# Predictions of a model fitted to DFT for materials that may not exist

the Ga0.8125Al0.1875As–Al0.625In0.375P heterointerface on GaAs(001) was studied in ML-HSE06+SOC (remark: this method failed a lab check), where its CBO (In0.375Al0.625P − Al0.1875Ga0.8125As) equals -0.1 eV.
the In0.9375Al0.0625As0.5P0.5–Ga0.5625In0.4375As heterointerface on InP(001) was studied in ML-HSE06+SOC (remark: this method failed a lab check), where its CBO (In0.4375Ga0.5625As − In0.9375Al0.0625As0.5P0.5) equals -0.1 eV.
GaAs0.8125Sb0.1875/Si0.5Ge0.375Sn0.125 on Si(001) was studied in ML-HSE06+SOC (remark: this method failed a lab check), where its CBO (Si0.5Ge0.375Sn0.125 − GaAs0.8125Sb0.1875) equals -0.2 eV.
Within ML-HSE06+SOC, the In0.5625Al0.4375As0.9375Sb0.0625–Al0.375Ga0.625As0.375Sb0.625 heterointerface on InP(001) (remark: this method failed a lab check) is found to have a CBO (Al0.375Ga0.625As0.375Sb0.625 − In0.5625Al0.4375As0.9375Sb0.0625) of 0.5 eV.
the Al0.125In0.875As–Al0.75In0.25As heterointerface on In0.9375Al0.0625As(001) was studied in ML-HSE06+SOC (remark: this method failed a lab check), where its CBO (In0.25Al0.75As − In0.875Al0.125As) equals 0.8 eV.
Within ML-HSE06+SOC, In0.875Al0.125As0.1875P0.8125/InSb on InAs0.3125P0.6875(001) (remark: this method failed a lab check) is found to have a CBO (InSb − In0.875Al0.125As0.1875P0.8125) of 0.1 eV.
the In0.0625Al0.9375As0.1875Sb0.8125–Ge heterointerface on InAs(001) was studied in ML-HSE06+SOC (remark: this method failed a lab check), where its CBO (Ge − In0.0625Al0.9375As0.1875Sb0.8125) equals -1.0 eV.
Within ML-HSE06+SOC, the CdTe0.0625S0.9375–GaAs heterointerface on In0.8125Ga0.1875P(001) (remark: this method failed a lab check) is found to have a CBO (GaAs − CdS0.9375Te0.0625) of 0.3 eV.
Within ML-HSE06+SOC, In0.375Ga0.625As/Si on Si0.5Ge0.5(001) (remark: this method failed a lab check) is found to have a CBO (Si − In0.375Ga0.625As) of -0.3 eV.
Within ML-HSE06+SOC, the Ga0.625Al0.375N–Al0.6875In0.3125N heterointerface on GaN(0001) (remark: this method failed a lab check) is found to have a CBO (In0.3125Al0.6875N − Al0.375Ga0.625N) of -0.6 eV.
Within ML-HSE06+SOC, Si0.25Ge0.75/GaP0.3125Sb0.6875 on Si0.25Ge0.75(001) (remark: this method failed a lab check) is found to have a CBO (GaP0.3125Sb0.6875 − Si0.25Ge0.75) of 0.1 eV.
Within ML-HSE06+SOC, the Ga0.5In0.5As–In0.75Al0.25As0.375P0.625 heterointerface on AlAs0.9375P0.0625(001) (remark: this method failed a lab check) is found to have a CBO (In0.75Al0.25As0.375P0.625 − In0.5Ga0.5As) of 0.4 eV.
Within ML-HSE06+SOC, the CdSe–In0.0625Al0.625Ga0.3125As heterointerface on In0.5625Al0.4375P(001) (remark: this method failed a lab check) is found to have a CBO (In0.0625Al0.625Ga0.3125As − CdSe) of 1.1 eV.
Within ML-HSE06+SOC, In0.1875Al0.4375Ga0.375N/Al0.9375Ga0.0625N on ZnO(0001) (remark: this method failed a lab check) is found to have a CBO (Al0.9375Ga0.0625N − In0.1875Al0.4375Ga0.375N) of 1.2 eV.
the InP0.3125As0.6875–Cd0.6875Mg0.3125S0.75Te0.25 heterointerface on InP(001) was studied in ML-HSE06+SOC (remark: this method failed a lab check), where its CBO (Cd0.6875Mg0.3125S0.75Te0.25 − InAs0.6875P0.3125) equals 0.4 eV.
In0.75Al0.1875Ga0.0625As/InAs0.125P0.875 on GaAs(001) was studied in ML-HSE06+SOC (remark: this method failed a lab check), where its CBO (InAs0.125P0.875 − In0.75Al0.1875Ga0.0625As) equals 0.1 eV.
Al0.5625Ga0.4375As0.9375P0.0625/In0.3125Ga0.6875As0.3125P0.6875 on GaAs(001) was studied in ML-HSE06+SOC (remark: this method failed a lab check), where its CBO (In0.3125Ga0.6875As0.3125P0.6875 − Al0.5625Ga0.4375As0.9375P0.0625) equals -0.2 eV.
the Ga0.375Al0.625Sb–AlSb0.875As0.125 heterointerface on GaSb(001) was studied in ML-HSE06+SOC (remark: this method failed a lab check), where its CBO (AlAs0.125Sb0.875 − Al0.625Ga0.375Sb) equals 0.0 eV.
Si0.5Ge0.5/Si0.4375Ge0.5625 on Ge(001) was studied in ML-HSE06+SOC (remark: this method failed a lab check), where its CBO (Si0.4375Ge0.5625 − Si0.5Ge0.5) equals 0.1 eV.
the Ga0.5625In0.4375As–Ga0.0625Al0.9375As heterointerface on Al0.375Ga0.625P(110) was studied in ML-HSE06+SOC (remark: this method failed a lab check), where its CBO (Al0.9375Ga0.0625As − In0.4375Ga0.5625As) equals 0.1 eV.
Within ML-HSE06+SOC, the Mg0.875Hg0.125S–Ga0.875In0.125As heterointerface on GaAs(110) (remark: this method failed a lab check) is found to have a CBO (In0.125Ga0.875As − Hg0.125Mg0.875S) of -0.2 eV.
Within ML-HSE06+SOC, the In0.375Al0.4375Ga0.1875As0.3125Sb0.6875–In0.3125Al0.5625Ga0.125Sb heterointerface on GaSb(110) (remark: this method failed a lab check) is found to have a CBO (In0.3125Al0.5625Ga0.125Sb − In0.375Al0.4375Ga0.1875As0.3125Sb0.6875) of 0.4 eV.
Within ML-HSE06+SOC, In0.875Ga0.125As/In0.75Ga0.25As0.1875P0.8125 on In0.375Al0.625As(001) (remark: this method failed a lab check) is found to have a CBO (In0.75Ga0.25As0.1875P0.8125 − In0.875Ga0.125As) of 0.4 eV.
In0.625Al0.375P/Al0.3125Ga0.6875As on In0.5Al0.5As(001) was studied in ML-HSE06+SOC (remark: this method failed a lab check), where its CBO (Al0.3125Ga0.6875As − In0.625Al0.375P) equals -0.3 eV.